These calculated values have been blurred a little, so none is exact.

The migration barrier (in all three dimensions) obtained with approximate HSE06 for La interstitial migration in zinc-blende BN (F$\bar{4}$3m, triply positive) (remark: In r2SCAN a form with the displaced host atom further from the guest, or the host further rearranged, lies up to 1.0 eV below the lowest compact form) is about 4.6 eV.
Going by approximate r2SCAN, the transition level above valence band (+5/+2) for the N-H pair (N$_\text{O}$–H$_\text{i}$) in baddeleyite (ZrO$_2$) (remark: N_O–H_i(+5) may not be converged) should be 0.11 eV.
The predicted transition level below conduction band (-2/-3) for a zinc divacancy (V$_\text{Zn}$–V$_\text{Zn}$) in sphalerite ZnTe (remark: v_Zn–v_Zn can rearrange into a lower defect), using approximate HSE06, is 1.5 eV.
Turning to In$_3$Ru/amorphous HfO$_2$ (remark: a learned potential made the glass), the approximate r2SCAN unrelaxed work of separation amounts to 0.2 J/m².
